At the ML-RPBE level, the (110) surface of Pt2TiGe [Fm-3m] shows a DFT (RPBE) adsorption energy for N* of -0.74 eV.